# Surrogate-model predictions for materials that may not exist

[an ML model of a dielectric-dependent hybrid + spin-orbit coupling] β-Al₀.₅In₀.₂₅Ga₁.₂₅O₃/β-(AlₓGa₁₋ₓ)₂O₃ (x = 0.25), coherently strained to (001)-oriented β-Al₁.₅In₀.₅O₃ (remark: this method failed a lab check): valence band discontinuity ΔEv (positive if higher in the first layer) = 0.03 eV
[an ML model of a dielectric-dependent hybrid + spin-orbit coupling] NaSbO₃/KTaO₃, coherently strained to (001)-oriented LSAT (remark: this method failed a lab check): valence band discontinuity ΔEv (positive if higher in the first layer) = -0.61 eV
[an ML model of a dielectric-dependent hybrid + spin-orbit coupling] β-(InₓGa₁₋ₓ)₂O₃ (x = 0.25)/β-Al₁.₂₅In₀.₅Ga₀.₂₅O₃, coherently strained to (001)-oriented β-Al₀.₂₅Ga₁.₇₅O₃ (remark: this method failed a lab check): valence band discontinuity ΔEv (positive if higher in the first layer) = 0.25 eV
[an ML model of a dielectric-dependent hybrid + spin-orbit coupling] BiScO₃/NaTaO₃, coherently strained to (001)-oriented KTa₀.₇₅Nb₀.₂₅O₃ (remark: this method failed a lab check): valence band discontinuity ΔEv (positive if higher in the first layer) = 0.82 eV
[an ML model of a dielectric-dependent hybrid + spin-orbit coupling] Ba₀.₅Ca₀.₅Zr₀.₇₅Sn₀.₂₅O₃/KₓNa₁₋ₓTaO₃ (x = 0.5), coherently strained to (001)-oriented NaTaO₃ (remark: this method failed a lab check): valence band discontinuity ΔEv (positive if higher in the first layer) = -0.10 eV
[an ML model of a dielectric-dependent hybrid + spin-orbit coupling] LaScO3/LaSc0.5Lu0.5O3 on Sr0.5Pb0.5ZrO3(001) (remark: this method failed a lab check): valence band discontinuity ΔEv (positive if higher in the first layer) = -0.21 eV
[an ML model of a dielectric-dependent hybrid + spin-orbit coupling] β-In₂O₃/β-(InₓGa₁₋ₓ)₂O₃ (x = 0.125), coherently strained to (010)-oriented β-Al₀.₅Ga₁.₅O₃ (remark: this method failed a lab check): valence band discontinuity ΔEv (positive if higher in the first layer) = 0.22 eV
[an ML model of a dielectric-dependent hybrid + spin-orbit coupling] Sr₀.₅Ca₀.₅Hf₀.₅Sn₀.₅O₃/LaGaₓSc₁₋ₓO₃ (x = 0.25), coherently strained to (001)-oriented SrTiO₃ (remark: this method failed a lab check): valence band discontinuity ΔEv (positive if higher in the first layer) = -0.77 eV
[an ML model of a dielectric-dependent hybrid + spin-orbit coupling] SrZr0.25Sn0.75O3/LaAl0.25Sc0.75O3 on Ba0.5Pb0.5TiO3(001) (remark: this method failed a lab check): valence band discontinuity ΔEv (positive if higher in the first layer) = -0.73 eV
[an ML model of a dielectric-dependent hybrid + spin-orbit coupling] BiAlO₃/PbZrₓGe₁₋ₓO₃ (x = 0.25), coherently strained to (001)-oriented LaAlO₃ (remark: this method failed a lab check): valence band discontinuity ΔEv (positive if higher in the first layer) = -0.04 eV
[an ML model of a dielectric-dependent hybrid + spin-orbit coupling] CaSnO₃/BaSnO₃, coherently strained to (001)-oriented SrTiO₃ (remark: this method failed a lab check): valence band discontinuity ΔEv (positive if higher in the first layer) = -0.16 eV
[an ML model of a dielectric-dependent hybrid + spin-orbit coupling] β-AlInₓGa₁₋ₓO₃ (x = 0.5)/β-Al₁.₂₅In₀.₂₅Ga₀.₅O₃, coherently strained to (−201)-oriented β-AlGaO₃ (remark: this method failed a lab check): valence band discontinuity ΔEv (positive if higher in the first layer) = 0.40 eV
[an ML model of a dielectric-dependent hybrid + spin-orbit coupling] β-(AlₓGa₁₋ₓ)₂O₃ (x = 0.75)/β-Al₀.₂₅In₀.₂₅Ga₁.₅O₃, coherently strained to (−201)-oriented β-Al₀.₅Ga₁.₅O₃ (remark: this method failed a lab check): valence band discontinuity ΔEv (positive if higher in the first layer) = -0.53 eV
[an ML model of a dielectric-dependent hybrid + spin-orbit coupling] β-(InₓGa₁₋ₓ)₂O₃ (x = 0.125)/β-Al₁.₂₅In₀.₂₅Ga₀.₅O₃, coherently strained to (010)-oriented β-Al₀.₂₅Ga₁.₇₅O₃ (remark: this method failed a lab check): valence band discontinuity ΔEv (positive if higher in the first layer) = 0.11 eV
[an ML model of a dielectric-dependent hybrid + spin-orbit coupling] KNbₓSb₁₋ₓO₃ (x = 0.5)/SrZrₓHf₁₋ₓO₃ (x = 0.5), coherently strained to (001)-oriented SrTiO₃ (remark: this method failed a lab check): valence band discontinuity ΔEv (positive if higher in the first layer) = -0.17 eV
[an ML model of a dielectric-dependent hybrid + spin-orbit coupling] NaSbO₃/K₀.₅Ag₀.₅Ta₀.₇₅Sb₀.₂₅O₃, coherently strained to (001)-oriented SrTiO₃ (remark: this method failed a lab check): valence band discontinuity ΔEv (positive if higher in the first layer) = -0.85 eV